# A fitted model's guesses

When a-Si0.52Mg0.48O0.978N0.362 is calculated with ML-r2SCAN+rVV10 (remark: a learned potential made the glass), the ΔE_form is -2.46 eV per atom. When GaAs0.6875P0.3125/Al0.3125Ga0.6875As on GaSb(001) is calculated with ML-HSE06 + spin-orbit coupling (remark: this method failed a lab check), the valence band offset of the first layer with respect to the second layer is 0.12 eV. When cubic lanthanum aluminate (110) on monoclinic niobium pentoxide (001) is calculated with ML-r2SCAN+rVV10 (remark: this method failed a lab check), the work of separation is 1.50 J m⁻². When a-Ga10As37Te53 (at.%) is calculated with an ML model of a learned potential, the volumetric mass density is 5.28 g/cm³. We ran ML-r2SCAN with HSE06 band edges on Zr6FeAl2 on β-Ga2O3(001) (remark: this method failed a lab check) and found that its electron injection barrier is -0.07 eV. We ran ML-r2SCAN on Li2CuNb2O7 (space group I4/mmm) and found that its bulk elastic modulus is 135 GPa. We ran ML-r2SCAN on Li2SiF6 (space group P321) and found that its r2SCAN high-frequency relative permittivity is 1.96. When bilayer SeO2 is calculated with ML-r2SCAN+rVV10 (remark: this method failed a lab check), the work of separation is 0.340 J m⁻². We ran ML-HSE06 on substitutional W on the As site in monoclinic As1 Au1 O4 (space group C2/c) (remark: further charges may be stable) and found that its ε(0/-) − Ev is 3.41 eV. When tetragonal Al4 Mg1 Rh5 (space group P4/mmm) is calculated with ML-r2SCAN, the room-temperature resistivity is 5.0 uOhm cm. We ran ML-r2SCAN, quasi-harmonic to first order on Zr12Al8In15Ag5 (space group I4/mmm) and found that its mean linear thermal expansion coefficient at room temperature from r2SCAN is 12.0 ×10⁻⁶ K⁻¹. We ran ML-r2SCAN+rVV10 on monoclinic In1 Ir1 Na2 S4 (space group P2/c) (remark: without LO-TO splitting) and found that its highest Γ-point phonon frequency is 339 cm-1. When amorphous alumina with a largely disordered HfRu metal gate, with 4.5 O/nm² at the interface is calculated with ML-r2SCAN (remark: a learned potential made the glass), the work of separation W_sep without relaxation is 3.53 J m⁻². We ran ML-HSEsol on Cs2AgNbS4 (space group Fddd) (remark: without LO-TO splitting) and found that its highest Γ-point phonon frequency is 450 cm-1. We ran ML-r2SCAN+rVV10 on the (001) surface of Ni4Pt (space group Immm) and found that its electron work function is 4.74 eV. We ran an ML model of a dielectric-dependent hybrid + spin-orbit coupling on NaTaO3/CaZr0.5Ge0.5O3 on AgNbO3(001) (remark: this method failed a lab check) and found that its valence band offset of the first layer with respect to the second layer is 0.20 eV.